Machine-learning estimates, not calculations

Calculations on cubic ruthenium aluminide (110) on top of trigonal lanthanum oxysulfide (01-11) with ML-estimated r2SCAN+rVV10 (remark: this method failed a lab check: work of separation) yield an interfacial work of separation of 1.34 J/m2. With ML-estimated r2SCAN+rVV10, we obtain for hexagonal magnesium(0001) on top of tetragonal germanium dioxide (100) (remark: this method failed a lab check: work of separation) an interfacial work of separation of 1.95 J/m2. Calculations on rhombohedral HgIn(11-20) on top of cubic indium antimonide (100) with ML-estimated r2SCAN+rVV10 (remark: this method failed a lab check: work of separation) yield an interfacial work of separation of 0.93 J/m2. With ML-estimated r2SCAN+rVV10, we obtain for cubic aluminum arsenide (110) on top of trigonal selenium(10-10) an interfacial work of separation of 0.52 J/m2. Calculations on cubic potassium hexachloroplatinate (110) on top of cubic copper niobium selenide (110) with ML-estimated r2SCAN+rVV10 yield an interfacial work of separation of 0.36 J/m2. With ML-estimated r2SCAN+rVV10, we obtain for trigonal MgBe2N2(0001) on top of cubic zinc diselenide (100) an interfacial work of separation of 0.34 J/m2. With ML-estimated r2SCAN+rVV10, we obtain for cubic LaPt2(111) on top of cubic cesium hexafluorogermanate (111) (remark: this method failed a lab check: work of separation) an interfacial work of separation of 0.65 J/m2. Calculations on tetragonal thorium oxysulfide (001) on top of orthorhombic Bi2TeO6(010) with ML-estimated r2SCAN+rVV10 yield an interfacial work of separation of 0.98 J/m2. Calculations on P63/mmc Ru(10-10) on P63/mmc Nb4AlC3(0001) with ML-estimated r2SCAN+rVV10 yield an interfacial work of separation of 5.82 J/m2. Calculations on monoclinic cobalt monogermanide (110) on top of orthorhombic nickel germanide (001) with ML-estimated r2SCAN+rVV10 yield an interfacial work of separation of 2.91 J/m2. Calculations on monoclinic hafnium oxide (10-1) on top of tetragonal barium peroxide (110) with ML-estimated r2SCAN+rVV10 yield an interfacial work of separation of 1.19 J/m2. Calculations on cubic NdPt2(111) on top of cubic tantalum(100) with ML-estimated r2SCAN+rVV10 yield an interfacial work of separation of 3.99 J/m2. Calculations on tetragonal TiAlN2(110) [rock salt (100)] on top of cubic germanium telluride (100) with ML-estimated r2SCAN+rVV10 (remark: this method failed a lab check: work of separation) yield an interfacial work of separation of 1.26 J/m2. With ML-estimated r2SCAN+rVV10, we obtain for orthorhombic hafnium disilicide (010) on top of hexagonal aluminum nitride (11-20) (remark: this method failed a lab check: work of separation) an interfacial work of separation of 3.46 J/m2. Calculations on tetragonal HfSiS(001) on top of cubic LiTl(110) with ML-estimated r2SCAN+rVV10 yield an interfacial work of separation of 0.66 J/m2. Calculations on orthorhombic titanium monoboride (101) on top of orthorhombic BiTi8O7(010) with ML-estimated r2SCAN+rVV10 yield an interfacial work of separation of 3.61 J/m2.